Estimates for ideal, clean interfaces

ML-estimated r2SCAN+rVV10 gives Rh(001) on S-ended Ti2SC(0001) (211 MAX structure) (remark: this method has passed no lab check, and failed one on pairs that react) an interfacial cleavage energy of 2.79 J/m². ML-estimated r2SCAN+rVV10 gives Sb (0001) deposited on Ta-terminated tungsten carbide-type TaN (10−12) (remark: this method has passed no lab check, and failed one on pairs that react) an interfacial cleavage energy of 2.43 J/m². ML-estimated r2SCAN+rVV10 gives Pn-3m Cu2O (110)/R-3c LaAlO3 (10-14) a work of separation (WoS) of 1.28 J/m². ML-estimated r2SCAN+rVV10 gives Fm-3m InTe (111)/Fddd TiGe2 (111) a work of separation (WoS) of 0.98 J/m².